Crystal & Symmetry & System & Functional & Remark & Result \\
\hline
Ca$_{5}$EuGe$_{4}$B$_{6}$ & Pmm2 & - & ML-r²SCAN & - & B$_{0}$ 71 GPa \\
C9H6FNO3S & P-1 & (11-1) surface, from the bulk band edges & ML-r²SCAN+rVV10 & - & valence band maximum below the vacuum level 6.16 eV \\
Ta6Fe5Ti & Cmmm & - & ML-r²SCAN & - & plasma frequency 3.72 eV \\
film of CuGaSe$_{2}$ (110) (I$\bar{4}$2d) on HfO$_{2}$ (110) (Fm$\bar{3}$m) & - & - & ML-r²SCAN+rVV10 & this method failed a lab check & ideal work of separation 1.09 J/m^2 \\
ordered Cd$_{0.75}$Zn$_{0.25}$Se & P$\bar{4}$3m & - & ML-HSE & - & electronic part of the relative permittivity (ε$_{el}$) 6.08 \\
amorphous Al71Na16B13 oxide & - & - & ML-r²SCAN & a learned potential made the glass & total dielectric constant (electronic + ionic) 7.33 \\
TaB$_{12}$ & Fm$\bar{3}$m & - & ML-r²SCAN, quasi-harmonic to first order & - & r2SCAN-calculated average linear thermal expansivity at T = 300 K 5.1 10⁻⁶/K \\
La$_{12}$CrFe$_{7}$Si$_{16}$ & C2/m & - & ML-r²SCAN & - & resistivity ρ at 300 K 205 μΩ·cm \\
AgCuAl$_{2}$O$_{4}$ & P$\bar{6}$m2 & $\mathrm{F_{O}}$ center, in the growth limit that most favours this defect & ML-r²SCAN with HSE06 band edges & further charges may be stable & ΔH$_{f}$ (E$_{F}$ = E$_{VBM}$ + E$_{g}$/2) 1.90 eV \\
In$_{0.0625}$Al$_{0.5625}$Ga$_{0.375}$As/In$_{x}$Al$_{1-x}$P (x = 0.25) heterojunction, pseudomorphic on InP(001) & - & - & ML-HSE06 with spin–orbit coupling & this method failed a lab check & electron barrier from In$_{0.0625}$Al$_{0.5625}$Ga$_{0.375}$As into In$_{0.25}$Al$_{0.75}$P -0.27 eV \\
SrLa$_{5}$BiSe$_{7}$ & P1 & - & ML-r²SCAN and r²SCAN+rVV10 & - & static relative permittivity 18.2 \\
Th$_{3}$ZrRb$_{4}$ (01$\bar{1}$8) surface & R$\bar{3}$m & - & ML-r²SCAN+rVV10 & - & workfunction 2.35 eV \\